# ML estimates for materials that may not exist (not first-principles results)

Co3InSn5 (P6/mmm) by ML-r2SCAN -> modulus of elasticity in shear 34 GPa
B₆Cl₅Te₃N (No. 4) by ML-r2SCAN+rVV10 -> modulus of elasticity in shear 7 GPa
PbNb₂Se₂S₂ (No. 123) by ML-r2SCAN+rVV10 -> modulus of elasticity in shear 32 GPa
Au₁₅OsB₁₆ (No. 8) by ML-r2SCAN -> modulus of elasticity in shear 34 GPa
GdCoAs (P-6m2) by ML-r2SCAN -> modulus of elasticity in shear 51 GPa
In₄Sc₂BaSe₉ (No. 5) by ML-r2SCAN+rVV10 -> modulus of elasticity in shear 17 GPa
BiK₃Te₃ (No. 198) by ML-r2SCAN+rVV10 -> modulus of elasticity in shear 8 GPa
HfZr4Zn (P4/mmm) by ML-r2SCAN -> modulus of elasticity in shear 38 GPa
Rh₄SbTe₃ (No. 13) by ML-r2SCAN -> modulus of elasticity in shear 47 GPa
SrCa4Te5 (R-3m) by ML-r2SCAN+rVV10 -> modulus of elasticity in shear 26 GPa
CaCoAs₄ (No. 14) by ML-r2SCAN -> modulus of elasticity in shear 50 GPa
PtRu₃Ca₃F₂₂ (No. 2) by ML-r2SCAN -> modulus of elasticity in shear 17 GPa